A fitted model's guesses for possibly hypothetical materials.

ML-r2SCAN meta-GGA run on Mg2Al3Ge2 in No. 12 finished: interband contribution to ε2 at 3 eV = 20.8
ML-r2SCAN meta-GGA run on NiCo4Ge5 in No. 123 finished: interband contribution to ε2 at 3 eV = 12.3
ML-r2SCAN meta-GGA run on LaAg3Zn8 in No. 156 finished: interband contribution to ε2 at 3 eV = 12.5
ML-r2SCAN meta-GGA run on Gd3IrTe2 in No. 62 finished: interband contribution to ε2 at 3 eV = 10.9
ML-r2SCAN meta-GGA run on La3Cu2Ir4PtRh14 in P3m1 finished: interband contribution to ε2 at 3 eV = 15.9
ML-r2SCAN meta-GGA run on TbZn2AlSi in No. 26 finished: interband contribution to ε2 at 3 eV = 21.6
ML-r2SCAN meta-GGA run on Pd3Ru4Zn in P4/mmm finished: interband contribution to ε2 at 3 eV = 15.6
ML-r2SCAN meta-GGA run on CaYMg8Pt2 in Pmma finished: interband contribution to ε2 at 3 eV = 6.52
ML-r2SCAN meta-GGA run on Y2Pt12Si7 in No. 174 finished: interband contribution to ε2 at 3 eV = 13.2
ML-r2SCAN meta-GGA run on Mg2Rh3Zn2 in Cmmm finished: interband contribution to ε2 at 3 eV = 9.0
ML-r2SCAN meta-GGA run on CaIrZnGe in No. 38 finished: interband contribution to ε2 at 3 eV = 9.0
ML-r2SCAN meta-GGA run on Ti3Ag7Zr2 in No. 139 finished: interband contribution to ε2 at 3 eV = 10.2
ML-r2SCAN meta-GGA run on Sc6Co5Ti in No. 65 finished: interband contribution to ε2 at 3 eV = 16.0
ML-r2SCAN meta-GGA run on Nb2V8FeCoRh in No. 119 finished: interband contribution to ε2 at 3 eV = 21.9
ML-r2SCAN meta-GGA run on Ti2SnS in No. 160 finished: interband contribution to ε2 at 3 eV = 13.5
ML-r2SCAN meta-GGA run on Ti2AlVNi6Pt6 in No. 123 finished: interband contribution to ε2 at 3 eV = 20.7
ML-r2SCAN+rVV10 run on HfIn2P in No. 123 finished: interband contribution to ε2 at 3 eV = 16.3
ML-r2SCAN meta-GGA run on LaCuZnSi2 in No. 119 finished: interband contribution to ε2 at 3 eV = 17.5
ML-r2SCAN meta-GGA run on Cr5Co3 in R-3m finished: interband contribution to ε2 at 3 eV = 28.6
ML-r2SCAN meta-GGA run on MnRh5Au2 in No. 139 finished: interband contribution to ε2 at 3 eV = 14.4
ML-r2SCAN meta-GGA run on LaPdAg2In4 in R-3m finished: interband contribution to ε2 at 3 eV = 13.0
ML-r2SCAN meta-GGA run on Sr2Pd3Nb2 in C2/m finished: interband contribution to ε2 at 3 eV = 11.7
ML-r2SCAN meta-GGA run on TaTmB in No. 63 finished: interband contribution to ε2 at 3 eV = 12.2
ML-r2SCAN meta-GGA run on CaPrPd2As2 in No. 139 finished: interband contribution to ε2 at 3 eV = 9.5
ML-r2SCAN meta-GGA run on MnFe4Mg in No. 216 finished: interband contribution to ε2 at 3 eV = 13.0
ML-r2SCAN meta-GGA run on CrCo2Ir in No. 40 finished: interband contribution to ε2 at 3 eV = 23.8
ML-r2SCAN meta-GGA run on Sr2Pt3InGa4 in No. 115 finished: interband contribution to ε2 at 3 eV = 6.95
ML-r2SCAN meta-GGA run on ZrRh6Ge6 in No. 191 finished: interband contribution to ε2 at 3 eV = 15.7
ML-r2SCAN meta-GGA run on CaPdAu2 in Pmmn finished: interband contribution to ε2 at 3 eV = 8.9
ML-r2SCAN meta-GGA run on Ca2Pd3Al4Si in No. 115 finished: interband contribution to ε2 at 3 eV = 6.52
ML-r2SCAN meta-GGA run on AlV4Fe7Si4 in P63/mmc finished: interband contribution to ε2 at 3 eV = 19.9
ML-r2SCAN+rVV10 run on Sb4As3 in R-3m finished: interband contribution to ε2 at 3 eV = 16.8